ML estimates for known or invented materials (not first-principles results)

Q: What does ML-DFT (r2SCAN) give for orthorhombic Ba₈Ag₃Pd₂Pb₁₄Au₁₄ (space group Cmc2₁)?
A: The colour CIELAB (L*) is 78.7.

Q: What does ML-DFT (r2SCAN) give for orthorhombic LiMg₄Zr₄Ir₄Pd₃ (space group Pca2₁)?
A: The colour CIELAB (L*) is 76.4.

Q: What does ML-DFT (r2SCAN) give for CrAs (space group P63/mmc)?
A: The colour CIELAB (L*) is 72.3.

Q: What does ML-DFT (r2SCAN) give for hexagonal Ti₆CoGe₂ (space group P6̄2m)?
A: The colour CIELAB (L*) is 76.2.

Q: What does ML-DFT (r2SCAN) give for orthorhombic CaRhSn (space group Pnma)?
A: The colour CIELAB (L*) is 76.1.

Task: estimate the ML-DFT (r2SCAN) result for trigonal YSc₂Al₉ (space group P3̄m1).
Answer: colour CIELAB (L*) 82.9

Task: estimate the ML-DFT (r2SCAN) result for Pd5CoGe (space group C2/c).
Answer: colour CIELAB (L*) 82.0

Q: What does ML-DFT (r2SCAN) give for orthorhombic LuBNi (space group Pnma)?
A: The colour CIELAB (L*) is 77.1.

Task: estimate the ML-DFT (r2SCAN) result for hexagonal Cr₂AlB₆ (space group P6/mmm).
Answer: colour CIELAB (L*) 75.4

Q: What does ML-r2SCAN+rVV10 give for Zr2Be3SiSb9 (space group P21/m)?
A: The colour CIELAB (L*) is 77.5.

Q: What does ML-DFT (r2SCAN) give for tetragonal IrNi₄Zn₅ (space group P4/mmm)?
A: The colour CIELAB (L*) is 80.2.

Q: What does ML-DFT (r2SCAN) give for Sr7Mg14Ag6Pt (space group P-4m2)?
A: The colour CIELAB (L*) is 89.4.

Task: estimate the ML-DFT (r2SCAN) result for hexagonal YbMg₂As₂ (space group P6₁22).
Answer: colour CIELAB (L*) 60.5

Task: estimate the ML-DFT (r2SCAN) result for hexagonal CrIrGe (space group P6̄2m).
Answer: colour CIELAB (L*) 74.7

Task: estimate the ML-r2SCAN+rVV10 result for monoclinic Ag₂RbLaS₄ (space group P2/m).
Answer: colour CIELAB (L*) 46.2

Task: estimate the ML-DFT (r2SCAN) result for monoclinic Ti₂PtSi₂ (space group C2/m).
Answer: colour CIELAB (L*) 76.4